Predictions of a model fitted to DFT for known or invented materials (not calculations).

EuMoO4 (P2/c, monoclinic) by ML-r2SCAN (remark: without LO-TO splitting) → top zone-centre optical mode 822 cm^-1
RaAg2SnSeS3 (P1, triclinic) by ML-r²SCAN+rVV10 (remark: without LO-TO splitting) → top zone-centre optical mode 353 cm^-1
FeHfF6 (P-1, triclinic) by ML-r²SCAN+U (remark: without LO-TO splitting) → top zone-centre optical mode 647 cm^-1
Cs2HInCl6 (Fm-3m, cubic) by ML-r²SCAN+rVV10 (remark: without LO-TO splitting) → top zone-centre optical mode 1037 cm^-1
MgMo2O4 (Fd-3m, cubic) by ML-PBEsol+U (remark: without LO-TO splitting) → top zone-centre optical mode 614 cm^-1
SiB2O5 (P2_1/c, monoclinic) by ML-r²SCAN0 (remark: without LO-TO splitting) → top zone-centre optical mode 1411 cm^-1
NaAg7Rh8S16 (Cm) by ML-r2SCAN (remark: without LO-TO splitting) → top zone-centre optical mode 390 cm^-1
SrW3O10 (P2_1/c, monoclinic) by ML-r²SCAN+U (remark: without LO-TO splitting) → top zone-centre optical mode 1011 cm^-1
C9H5O5Re (P-1, triclinic) by ML-r2SCAN (remark: without LO-TO splitting) → top zone-centre optical mode 3073 cm^-1
PrW2P2 (R3) by ML-r2SCAN (remark: without LO-TO splitting) → top zone-centre optical mode 421 cm^-1
Sc4SnPb7O24 (P1) by ML-r²SCAN+U (remark: without LO-TO splitting) → top zone-centre optical mode 751 cm^-1
AgLuS2 (R-3m, rhombohedral) by ML-r2SCAN (remark: without LO-TO splitting) → top zone-centre optical mode 317 cm^-1
LaSeF (P2_1/m, monoclinic) by ML-r2SCAN (remark: without LO-TO splitting) → top zone-centre optical mode 306 cm^-1
BaMnSnSe4 (Fdd2) by ML-r²SCAN+rVV10 (remark: without LO-TO splitting) → top zone-centre optical mode 269 cm^-1
Bi3Ga5O12 (Ia-3d, cubic) by ML-r2SCAN (remark: without LO-TO splitting) → top zone-centre optical mode 713 cm^-1
Cu4I3Br (Pm, monoclinic) by ML-r²SCANh (remark: without LO-TO splitting) → top zone-centre optical mode 184 cm^-1